Machine-learning estimates, not calculations

## face-centered cubic silver(111)/cubic TiRu(111)
ML-r2SCAN+rVV10 results
W_sep: 2.8 J/m2

## tetragonal barium calcium tungstate (112)/trigonal lanthanum oxide (0001)
ML-r2SCAN+rVV10 results
W_sep: 1.4 J/m2

## cubic ScPt(111)/hexagonal tantalum disilicide (0001)
ML-r2SCAN+rVV10 results
W_sep: 3.6 J/m2

## hexagonal titanium(10-10)/tetragonal hafnium dihydride (101)
ML-r2SCAN+rVV10 results
W_sep: 3.4 J/m2